# A fitted model's guesses for real and hypothetical materials

Crystal, Functional, Remark, Result
S15Se64Si21 glass, ML-r2SCAN+D3, a learned potential made the glass, formation energy -0.3 eV/atom
interface between Fe(110) and Sc2Si2O7(110), ML-r2SCAN+rVV10 with HSE06 band edges, -, electron barrier 1.8 eV
Ge22In20S29Se29 glass, ML-r²SCAN, a learned potential made the glass, static dielectric constant 16
a-Sc0.5Zr0.5O1.5N0.17 on a 4H-SiC substrate, ML-r2SCAN with hybrid band edges, a learned potential made the glass; this method failed a lab check, electron barrier 0.2 eV